Predictions of a model fitted to DFT for known or invented materials (not simulated directly).

Calculations on a Ni_Ge center in monoclinic Ge2NbO6 in Pc, no. 7 with an ML model of the study of a defect (r2SCAN, against HSE06's band edges) (remark: further charges may be stable) yield a defect's formation energy in mid-gap, under the growth that favours it of 0.77 eV.

Calculations on a Cl_O center in orthorhombic BaMoO4 in Pbcn, no. 60 (growth conditions giving the lowest defect formation energy) with ML-r2SCAN with HSE06 band edges (remark: further charges may be stable) yield a formation energy with Fermi level in mid gap of 0.85 eV.

With ML-r2SCAN with HSE06 band edges, we obtain for a Te_As center in cubic GaAs in F-43m, no. 216 (growth conditions giving the lowest defect formation energy) (remark: further charges may be stable) a formation energy with Fermi level in mid gap of 0.44 eV.

With ML-r2SCAN with HSE06 band edges, we obtain for an As_O center in orthorhombic LaSb3O9 in Cmcm, no. 63 (growth conditions giving the lowest defect formation energy) (remark: further charges may be stable) a formation energy with Fermi level in mid gap of 3.43 eV.